Estimated by a model fitted to DFT

Q: What does ML-HSE06 give for the Mn_Hf-V_Hf pair in polar orthorhombic HfO2 (remark: shallow levels aren't counted)?
A: The -5/-6 thermodynamic level (from VBM) is 3.89 eV.

Task: estimate the ML-HSE06 result for N at a site normally held by O adjacent to Ni at an interstitial site in rutile GeO2 (remark: shallow levels aren't counted).
Answer: energy of the 0/-1 transition above the valence band top 3.57 eV

Task: estimate the surrogate HSE06 result for O substituting for N paired with a Sc_Si substitution in β-Si3N4 (remark: shallow levels aren't counted).
Answer: location of ε(0/-2) above the valence band edge 4.72 eV

Task: estimate the ML-predicted HSE06 result for W substituting for La and the C_La substitutional defect on neighbouring sites in hexagonal La2O3 (P-3m1) (remark: shallow levels aren't counted).
Answer: +5/+4 thermodynamic level (from VBM) 0.09 eV

Task: estimate the ML-HSE06 result for the nearest-neighbour configuration of a single C atom replacing O and the F_O substitutional defect in rock-salt MgO (remark: shallow levels aren't counted).
Answer: +3/+2 thermodynamic level (from VBM) 1.87 eV

Task: estimate the ML-HSE06 result for the Na_Ga-Y_Ga pair in zinc-blende GaSb (F-43m) (remark: shallow levels aren't counted).
Answer: ε(-1/-2) − E_V 0.19 eV

Task: estimate the ML-estimated HSE06 result for a complex of C substituting for O and the Na_Zr substitutional defect at nearest-neighbour separation in HfZrO4 (Pc) (an ordered alloy) (remark: shallow levels aren't counted).
Answer: +1/-1 charge-state transition energy above the VBM 3.56 eV

Q: What does estimated HSE06 give for Sc on the In sublattice adjacent to the Fe_i defect in zinc-blende InP (remark: shallow levels aren't counted)?
A: The (+1/0) level measured from the valence band maximum is 1.01 eV.

Q: What does ML-predicted HSE06 give for a K interstitial beside Ba at a Zr site in m-ZrO2 (remark: shallow levels aren't counted)?
A: The location of ε(+1/-1) above the valence band edge is 1.45 eV.

Task: estimate the ML-HSE06 result for the K_In-Ni_In complex in bixbyite In2O3 (Ia-3) (remark: shallow levels aren't counted).
Answer: thermodynamic charge transition level (-1/-2) from the valence band 1.65 eV

Q: What does estimated HSE06 give for As substituting for O paired with B substituting for Si at nearest-neighbour distance in α-quartz SiO2 (remark: shallow levels aren't counted)?
A: The +1/0 ionization level above the VBM is 2.82 eV.

Task: estimate the ML-estimated HSE06 result for N substituting for O next to a single C interstitial in cubic Sc2O3 (remark: shallow levels aren't counted).
Answer: (-1/-3) level measured from the valence band maximum 4.69 eV

Q: What does ML-estimated HSE06 give for the Au_Si-Cd_Si complex in silicon (remark: shallow levels aren't counted)?
A: The (0/-1) level measured from the valence band maximum is 0.5 eV.

Q: What does ML-estimated HSE06 give for Si substituting for F beside Na substituting for Ca in fluorite CaF2 (remark: shallow levels aren't counted)?
A: The E(+4/+2) − E_VBM is 3.99 eV.

Q: What does ML-estimated HSE06 give for the Hf_Al-Co_i complex in theta-Al2O3 (remark: shallow levels aren't counted)?
A: The energy of the 0/-1 transition above the valence band top is 5.92 eV.

Q: What does ML-predicted HSE06 give for one Mn atom in an interstitial position immediately neighbouring F on the O sublattice in C-type Y2O3 (remark: shallow levels aren't counted)?
A: The ε(+2/+1) − E_V is 3.26 eV.